Approximate values: calculated results with some random noise added.

If you need the E_v(AlN) - E_v(GaN) for the interface of AlN on GaN(0001), approximate HSE06 gives -0.53 eV.
Density functional theory with approximate HSE06 + spin-orbit coupling puts the E_v(InAs) - E_v(Al0.9375Ga0.0625Sb) for the InAs/Al0.9375Ga0.0625Sb heterojunction, coherently strained to (001)-oriented InAs at about -0.46 eV.
The segregation energy E_seg from the Si0.75Ge0.25 interior for In in place of Ge or Si at the interface of Si0.75Ge0.25 on Si(110) (1.19×10¹⁴ per cm²) (remark: the alloy is an ordered stand-in), according to approximate r²SCAN, is about 0.00 eV.
Entry for In0.9375Al0.0625P/InAs0.4375P0.5625 on InP(110): approximate HSE06 + spin-orbit coupling E_c(InAs0.4375P0.5625) - E_c(In0.9375Al0.0625P) = -0.1 eV.
At the approximate r²SCAN+rVV10 with HSE06 band edges level, the E_c(WTe2) - E_c(PtTeSe) for WTe2/PtTeSe bilayer is -0.1 eV.
Within the approximate HSE06 approximation, the acceptor level (-/0) below E_c for As on N's site in wurtzite AlN (P63mc) (remark: As_N can rearrange into a lower defect; at or just beyond a band edge in HSE06) takes the value 0.13 eV.
Approximate HSE06 binding energy E_b (positive = bound) for neutral pair from neutral constituents for the vacancy-Hf pair (V_{O}–Hf_{Al}) in sapphire (Al2O3): 2.4 eV.
Approximate HSE06 binding energy E_b (positive = bound) for Fermi level at the host's own trapped hole's level for the Si-Ca pair (Si_{Hf}–Ca_{Hf}) in monoclinic HfO2 (remark: the host may rearrange around Ca_Hf–Si_Hf(+1); a lower state of Ca_Hf–Si_Hf(+1) may be missing; the host may rearrange around Ca_Hf(0)): 1.1 eV.
Based on approximate PBE0, the transition level (2-/0) above E_v for Sc on Hf's site next to Y on Zr's site in HfZrO4 (Pc, an ordered alloy) is estimated at 1.45 eV.
Method: approximate HSE06; property: double acceptor level (2-/-) above E_v; structure: an oxygen divacancy (V_{O}–V_{O}) in A-La2O3; value: about 4.94 eV.
Within approximate HSE06 + spin-orbit coupling, the E_c(Zn0.125Mg0.875S) - E_c(MgS) for the MgS/Zn0.125Mg0.875S heterojunction, coherently strained to (001)-oriented GaAs comes to -0.14 eV.
Result for the vacancy-Si pair (V_{O}–Si_{Al}) in θ-Al2O3 (C2/m, no. 12) (remark: Si_Al–v_O(-4) can rearrange into a lower defect; some electrons of Si_Al–v_O(-4) may be the host's own; Si_Al–v_O(-4) may not be converged), approximate HSE06 level, metastable transition level (4-/3-) below E_c: about 0.4 eV.
For arsenene on Sb2Te3 (remark: this method failed a lab check: barrier for holes), approximate r²SCAN+rVV10 with HSE06 band edges gives the E_v(Sb2Te3) - E_v(arsenene) as 0.89 eV.
Density functional theory with approximate r²SCAN+rVV10 with HSE06 band edges puts the E_c(ZrS3) - E_c(C) for a ZrS3(001)/cubic C(110) heterostructure at about -2.86 eV.
For the C-Au pair (C_{i}–Au_{Si}) in c-Si (remark: Au_Si–C_i can rearrange into a lower defect), the binding energy E_b (positive = bound) for Au_{Si}[-] + C_{i}[-] ⇌ (Au_{Si}-C_{i})[2-] expected from approximate HSE06 is 1.37 eV.
Evaluating the E_c(Si0.5Ge0.5) - E_c(Si) for the Si0.5Ge0.5/Si(001) heterointerface (remark: the alloy is an ordered stand-in) with approximate HSE06 gives about 0.0 eV.
